* amorphous S-Ge-P-Te (30 at.% Ge, 19 at.% P and 13 at.% Te, balance S): ML-r2SCAN+rVV10 (remark: a learned potential made the glass) E_form -0.08 eV per atom
* Sn(OH)F (C2/m): ML-HSE06 hybrid DFT predicted band-gap energy 3.40 eV
* BaSi/O-terminated diamond(100) metal-semiconductor junction: ML-r2SCAN with HSE06 band edges (remark: this method failed a lab check) n-type Schottky barrier 3.28 eV
* U2Ni3Si6 (Cmmm), (131) surface: ML-r2SCAN meta-GGA workfunction 3.99 eV
* Ba2SiO4 (I4/mmm, #139): ML-r2SCANh high-frequency dielectric constant 3.74
* Ca8AuGa2 (C2/m, #12), Ca vacancy (v_Ca) diffusion, path: the easiest: ML-r2SCAN+rVV10 on a learned potential's paths activation energy for migration 0.37 eV
* Rb2LaHfAs3S9 (P-4n2, #118), P at the S position, in the growth regime where the defect forms most readily: ML-r2SCAN+rVV10 with HSE06 band edges (remark: further charges may be stable) energy of defect formation with the Fermi level at the gap centre 2.31 eV
* OsGaAl (Fdd2, #43), temperature: 300: ML-r2SCAN+rVV10 isotropic average of the lattice thermal conductivity tensor at 300 K without isotopic disorder (phonon Boltzmann equation, r2SCAN meta-GGA) 11.5 W m⁻¹ K⁻¹
* Li3ScZn6B2O12 (P-3, #147), (0001) face: an ML model of the study of adsorption in HSE06 (starting from r2SCAN's structures) OH adsorption energy (HSE06) 2.13 eV
* Ca2TiGeO6 (P21/c, #14), temperature: 300: ML-r2SCAN meta-GGA isotropic average of the lattice thermal conductivity tensor at 300 K without isotopic disorder (phonon Boltzmann equation, r2SCAN meta-GGA) 6.8 W m⁻¹ K⁻¹
* NaLiMg2P2 (F-43m, #216), (100) face: an ML model of the study of adsorption in HSE06 (starting from r2SCAN's structures) ΔE_H* (HSE06) 0.63 eV
* Fm-3m RbBr(110)/C2/c BiVO4(11-1) heterostructure: ML-r2SCAN+rVV10 with HSE06 band edges valence-band offset (film minus the substrate) -0.19 eV